Q: What does ML-r²SCAN+rVV10 give for Os(0001) on BaO(110) (rock salt structure) (remark: this method failed a lab check)?
A: The interface separation energy is 1.3 J m⁻².

Q: What does ML-r²SCAN+rVV10 give for a RuAl(110) coating on VB(101) (remark: this method failed a lab check)?
A: The interface separation energy is 4.5 J m⁻².

Q: What does ML-r²SCAN+rVV10 give for a Pt3Sn(111) coating on LiCl(001) (remark: this method failed a lab check)?
A: The interface separation energy is 0.4 J m⁻².

Q: What does ML-r²SCAN+rVV10 give for Sn(100) on SrHfO3(001) (orthorhombic perovskite structure) (remark: this method failed a lab check)?
A: The interface separation energy is 0.8 J m⁻².

Q: What does ML-r²SCAN+rVV10 give for a Na(110) coating on MgTiO3(10−14) (remark: this method failed a lab check)?
A: The interface separation energy is 0.7 J m⁻².

Task: estimate the ML-r²SCAN+rVV10 result for Sb(0001) on Sn-ended Zr2SnC(0001) (211 MAX structure) (remark: this method failed a lab check).
Answer: interface separation energy 0.8 J m⁻²

Q: What does ML-r²SCAN+rVV10 give for a Ta(110) coating on Nb2O5(110) (remark: this method failed a lab check)?
A: The interface separation energy is 2.7 J m⁻².

Q: What does ML-r²SCAN+rVV10 give for a Ga(010) coating on LaScO3(010) (remark: this method failed a lab check)?
A: The interface separation energy is 1.3 J m⁻².

Task: estimate the ML-r²SCAN+rVV10 result for AgMg(110) on Ti-ended PbTiO3(100) (tetragonal perovskite structure) (remark: this method failed a lab check).
Answer: interface separation energy 1.3 J m⁻²

Task: estimate the ML-r²SCAN+rVV10 result for a Bi(0001) coating on Mo2N(100) (remark: this method failed a lab check).
Answer: interface separation energy 1.3 J m⁻²

Q: What does ML-r²SCAN+rVV10 give for Cu3Au(111) on Mg2SiO4(100) (olivine structure) (remark: this method failed a lab check)?
A: The interface separation energy is 0.9 J m⁻².

Q: What does ML-r²SCAN+rVV10 give for an Al(001) coating on YF3(010) (remark: this method failed a lab check)?
A: The interface separation energy is 0.2 J m⁻².

Q: What does ML-r²SCAN+rVV10 give for a V(110) coating on Ti-terminated TiB2(0001) (remark: this method failed a lab check)?
A: The interface separation energy is 5.1 J m⁻².

Task: estimate the ML-r²SCAN+rVV10 result for a Pb(111) coating on β-silicon nitride-structured Si3N4(10−10) (remark: this method failed a lab check).
Answer: interface separation energy 1.2 J m⁻²

Task: estimate the ML-r²SCAN+rVV10 result for a Sb(0001) coating on β-gallia-structured Al2O3(100) (remark: this method failed a lab check).
Answer: interface separation energy 0.3 J m⁻²

Task: estimate the ML-r²SCAN+rVV10 result for a Cu(111) coating on YSi(010) (remark: this method failed a lab check).
Answer: interface separation energy 2.4 J m⁻²

Task: estimate the ML-r²SCAN+rVV10 result for V(110) on Zr-ended SrZrO3(101) (orthorhombic perovskite structure) (remark: this method failed a lab check).
Answer: interface separation energy 2.1 J m⁻²

Q: What does ML-r²SCAN+rVV10 give for a Ni(001) coating on B-terminated HfB2(0001) (remark: this method failed a lab check)?
A: The interface separation energy is 5.5 J m⁻².

Task: estimate the ML-r²SCAN+rVV10 result for a Cd(0001) coating on Al2SiO5(001) (remark: this method failed a lab check).
Answer: interface separation energy 0.6 J m⁻²

Q: What does ML-r²SCAN+rVV10 give for a Pb(111) coating on Nb2C(0001) (remark: this method failed a lab check)?
A: The interface separation energy is 2.7 J m⁻².

Task: estimate the ML-r²SCAN+rVV10 result for a CuPd(110) coating on Zr-terminated ZrB2(0001) (remark: this method failed a lab check).
Answer: interface separation energy 4.7 J m⁻²

Q: What does ML-r²SCAN+rVV10 give for a Ni(001) coating on Y2Si2O7(110) (remark: this method failed a lab check)?
A: The interface separation energy is 1.3 J m⁻².

Q: What does ML-r²SCAN+rVV10 give for Ga(010) on LaGaO3(120) (orthorhombic perovskite structure) (remark: this method failed a lab check)?
A: The interface separation energy is 1.1 J m⁻².

Task: estimate the ML-r²SCAN+rVV10 result for an Al(001) coating on Ti-terminated Ti2SC(0001) (remark: this method failed a lab check).
Answer: interface separation energy 3.8 J m⁻²